Estimated by a model fitted to DFT

When the complex formed by substitutional vanadium on the Si site and substitutional Be on the Si site in 4H-SiC is calculated with ML-estimated HSE06 hybrid DFT (remark: shallow levels aren't counted), the (2−/3−) CTL above the VBM is 3.12 eV. We ran surrogate HSE06 hybrid DFT on the Sr-Mg pair (Sr_Al–Mg_Al) in α-Al2O3 (remark: shallow levels aren't counted) and found that its (0/−) CTL above the VBM is 1.29 eV. When the O-As pair (O_i–As_Hf) in polar orthorhombic HfO2 in Pca21, orthorhombic is calculated with ML-HSE06 hybrid DFT (remark: shallow levels aren't counted), the (−/3−) CTL above the VBM is 3.62 eV.